Estimated by a model fitted to DFT

| Compound | Case | Method | Binding energy (positive if they attract) (Be_Hf(+2) + Zr_Hf(0) → Be_Hf–Zr_Hf(+2)) [eV] |
|---|---|---|---|
| m-HfO2 | complex formed by a Be-on-Hf substitution and a Zr-on-Hf substitution (Be_Hf–Zr_Hf) | ML-predicted HSE06 | 0.07 |